Q: What does ML-r2SCAN+rVV10 with HSE06 band edges give for Sr2GeSe4(100) (Ama2) on a SiC(110) (F-43m) substrate?
A: The valence offset (film less substrate) is -0.2 eV.

Q: What does ML-r2SCAN+rVV10 with HSE06 band edges give for Fm-3m Rb2TeCl6(110) on I-42d CdGeAs2(101)?
A: The valence offset (film less substrate) is -2.3 eV.

Task: estimate the ML-r2SCAN+rVV10 with HSE06 band edges result for P21/c Ba2Bi2O5(100) on R-3m RbYS2(0001).
Answer: valence offset (film less substrate) -1.4 eV

Task: estimate the ML-r2SCAN+rVV10 with HSE06 band edges result for P-4m2 AlInP2(001) [zincblende (100)] on I-42m Zr3GeO8(001).
Answer: valence offset (film less substrate) 3.7 eV

Q: What does ML-r2SCAN+rVV10 with HSE06 band edges give for BaTe(100) (Fm-3m) on a CuSbS2(001) (Pnma) substrate?
A: The valence offset (film less substrate) is 0.4 eV.

Task: estimate the ML-r2SCAN+rVV10 with HSE06 band edges result for LaLuO3(001) (Pnma) on a BaTiO3(110) (P4mm) substrate, lattice match 2.
Answer: valence offset (film less substrate) 0.2 eV

Task: estimate the ML-r2SCAN+rVV10 with HSE06 band edges result for Pnma MoO3(100) on I-42m Cu2CdGeTe4(001).
Answer: valence offset (film less substrate) -2.7 eV

Task: estimate the ML-r2SCAN+rVV10 with HSE06 band edges result for LiO(11-20) (P6_3/mmc) on a GeSb2Te4(0001) (R-3m) substrate.
Answer: valence offset (film less substrate) -1.6 eV